However they are worded, all statements below give machine-learned estimates of the named method's results, not calculations or measurements. Some random noise has been added.

ML-estimated HSE06 puts the interstitial trapping energy (energy before capture minus energy after, neutral charge states throughout) for an extra Pt atom between lattice sites held at the As4V cluster in diamond-cubic Ge (Fd-3m) at about 2.66 eV.
In this work, the work of separation (relaxed separated slabs minus the joined interface, per unit area, with the impurity on its preferred side) for an overlayer of Cu(001) on Sb2O3(100) with C at 0.19 monolayer coverage at the buried interface (remark: this method failed a lab check: a work of adhesion's change between two substrates) at the ML-estimated r²SCAN+rVV10 level is 0.5 J/m^2.
Within the ML-estimated HSE06 approximation, the Eb (neutral defects, positive if bound) for the W-La pair (W_i–La_Ge) in germanium takes the value 2.0 eV.
In the case of Cu(111) on WSi2(001) with Cr at an areal density of 3.6 nm^-2 between them (remark: this method has passed no lab check, and failed one on pairs that react), the relaxed separation work (lower of the values for leaving the impurity on the film or on the substrate) from ML-estimated r²SCAN+rVV10 is 3.1 J/m^2.
For reference, the ML-estimated r2SCAN relaxed separation work for the Ir(111)/MgWO4(010) interface after the addition of C at an areal density of 8.0 nm^-2 (remark: not checked against measurements) is 0.2 J/m^2.
